Surrogate-model predictions for materials that may not exist (not first-principles results)

Crystal; Symmetry; Theory; Remark; Highest optical phonon frequency at Γ [1/cm]
barium calcium selenide (BaCa3Se4); Cmmm; ML-r2SCAN+rVV10; without LO-TO splitting; 227
Ba3BO3Sb; P6_3/mmc; ML-DFT-r2SCAN; without LO-TO splitting; 1194
rubidium thallium plutonium oxide (Rb2Tl3PuO6); C2/m; ML-r2SCAN+U; without LO-TO splitting; 610
Zn2TeO; I-42d; ML-r2SCAN+rVV10; without LO-TO splitting; 433
yttrium scandium aluminum nitride (YSc2Al3N6); Cmc2_1; ML-r2SCANh; without LO-TO splitting; 810
potassium lanthanum actinium sulfide (K3La2AcS6); C2/m; ML-r2SCAN+rVV10; without LO-TO splitting; 256
MgPt3 intermetallic; P6_3/mcm; ML-DFT-r2SCAN; without LO-TO splitting; 251
Be3Al2Si6O18; P6/mcc; ML-DFT-r2SCAN; without LO-TO splitting; 1249
Ti3As2P4S12O6F6; Pc; ML-r2SCAN+rVV10; without LO-TO splitting; 1126
ZrSi2O6; Pbcm; ML-DFT-r2SCAN; without LO-TO splitting; 1165
CaAu2P4; Immm; ML-DFT-r2SCAN; without LO-TO splitting; 496
Tl3Mg4Sr3Te3P3S13; R3; ML-r2SCAN+rVV10; without LO-TO splitting; 509
Cs3AsO4; Pnma; ML-DFT-r2SCAN; without LO-TO splitting; 802
yttrium manganese fluoride (YMnF7); P2/m; ML-r2SCAN+U; without LO-TO splitting; 697
Nb4Lu2As3N3; Immm; ML-DFT-r2SCAN; without LO-TO splitting; 648
BaGe2Te3; R-3c; ML-r2SCAN+rVV10; without LO-TO splitting; 169
cadmium rhodium titanium oxide (Cd3Rh2Ti3O12); Ia-3d; ML-DFT-r2SCAN; without LO-TO splitting; 815
barium strontium nickel oxide (Ba6SrNi2O9); I4mm; ML-r2SCAN+U; without LO-TO splitting; 557
GaSbTePb3Se5; P-1; ML-r2SCAN+rVV10; without LO-TO splitting; 245
GaZn2BS5; P2_1; ML-r2SCAN+rVV10; without LO-TO splitting; 784
sodium ruthenium fluoride (NaRuF7); Imma; ML-DFT-r2SCAN; without LO-TO splitting; 745
MgSn4(PO4)6; P1; ML-DFT-r2SCAN; without LO-TO splitting; 1242
Y6Co3BAuN2; Pm-3m; ML-DFT-r2SCAN; without LO-TO splitting; 557
Na2SnS2; P-3m1; ML-DFT-r2SCAN; without LO-TO splitting; 239
lanthanum zinc silicide (La5ZnSi3); P6_3/mcm; ML-DFT-r2SCAN; without LO-TO splitting; 230
barium tungsten oxide (Ba2WO5); P2_12_12_1; ML-DFT-r2SCAN; without LO-TO splitting; 855
europium molybdenum oxide (Eu5Mo2O12); C2/m; ML-DFT-r2SCAN; without LO-TO splitting; 745
TcSe2O8; R3c; ML-r2SCAN+rVV10; without LO-TO splitting; 1003
lead scandium protactinium sulfide (Pb2ScPaS6); P-1; ML-r2SCANh; without LO-TO splitting; 358
beta-Rh2As; -; ML-DFT-r2SCAN; without LO-TO splitting; 270
TiIrGeAl; F-43m; ML-DFT-r2SCAN; without LO-TO splitting; 305
Ca9Ge3N2; P-3m1; ML-DFT-r2SCAN; without LO-TO splitting; 453